Estimates only: a machine-learned model predicted what each named method would give, and no value below is a calculation or measurement. Some random noise has been added.

Our estimated r2SCAN+rVV10 estimate of the relaxed work of adhesion for the Os(0001)/PdCoO2(01-12) (delafossite type) stack with an amount of carbon equivalent to 1/4 ML between the layers (remark: this method has passed no lab check, and failed one on pairs that react) is 2.05 J/m2.
The relaxed work of separation (impurity left on the energetically preferred surface) obtained with estimated r2SCAN for the Ru(0001)/SiO2(101) (α-cristobalite structure) interface with aluminum at 0.42 monolayer coverage (remark: not checked against measurements) is 0.13 J/m2.
When an interstitial aluminum atom at the interface of Sn on Ge(100) (remark: an idealized interface) is treated with estimated r2SCAN, the segregation energy per atom (most stable interface position minus a position inside the semiconductor) is -2.4 eV.
Next is monolayer MoS2 with an added vanadium atom on top of the layer sitting right next to antimony substituting for S, where estimated HSE06 puts the association energy (energy released on pairing, with all species neutral) at about 1.2 eV.
For the relaxed adhesion energy (work per area to split the interface, minimized over which surface keeps the impurity) for the interface between Sn(100) and Ga2O3(100) (β-gallia structure) containing 1.2e15 sulfur atoms per square centimetre (remark: this method failed a lab check: a work of adhesion's change between two substrates), the estimated r2SCAN+rVV10 value is 0.27 J/m2.
Evaluating the relaxed interfacial work of separation for Ta2O5(100) (B-type pentoxide type) coated with Ru(0001), with 6.2e14 atoms/cm² of fluorine at the boundary (remark: this method failed a lab check: a work of adhesion's change between two substrates) with estimated r2SCAN+rVV10 gives about 1.4 J/m2.
The value we adopt for the estimated HSE06 binding energy E$_{b}$ (positive means attraction) for neutral pair from neutral constituents of a pair made of a niobium interstitial and a fluorine interstitial ($\mathrm{Nb_{i}}$–$\mathrm{F_{i}}$) in zinc-blende SiGe (an ordered alloy) is about 1.30 eV.
Property: work of separation (relaxed separated slabs minus the joined interface, per unit area, with the impurity on its preferred side); system: the CoAl(110)-on-MgO(001) (rock salt type) interface carrying sulfur at a dose of 1.9e14 cm^-2 (remark: this method failed a lab check: a work of adhesion's change between two substrates); estimated r2SCAN+rVV10 value: about 0.49 J/m2.
At the estimated r2SCAN level, the dopant segregation energy for the Rh2Ge/Si(100) heterointerface hosting zinc substituting for Si (remark: an idealized interface) is -1.9 eV.
With exchange and correlation described by estimated HSE06, the interstitial trapping energy for the defect in diamond-cubic Ge (#227) made by adding the lithium interstitial to the dopant-decorated vacancy SbV (remark: all defects neutral) is 1.36 eV.
Result for the Ru(0001)/Y2SiO5(-111) (X2 oxyorthosilicate type) interface with 1.1e15 oxygen atoms per square centimetre (remark: not checked against measurements), estimated r2SCAN level, relaxed work of separation (cost per unit area of detaching the film, with the impurity on the more favourable face): about 0.6 J/m2.
For Mn on Si's site next to interstitial S in zinc-blende SiGe (F-43m, an ordered alloy), we find the estimated HSE06 binding energy (positive if they attract) (between neutral defects) to be 1.24 eV.
According to estimated HSE06, the total complex binding energy (summed formation energies of the neutral constituents minus that of the neutral cluster) for a single Ga2Se2V defect in germanium equals about 5.6 eV.
System: Ba(110)/B-terminated VB2(0001) (aluminium diboride type) with nitrogen impurities at 9.0e14 cm⁻² between film and substrate (remark: not checked against measurements); functional: estimated r2SCAN; impurity-modified work of separation: 1.8 J/m2.
As for the phosphorus-on-W substitution next to beryllium at a site normally held by W in monolayer WS2, the binding energy (neutral pair relative to its separate neutral parts, positive if bound) with estimated HSE06 comes out at 1.5 eV.
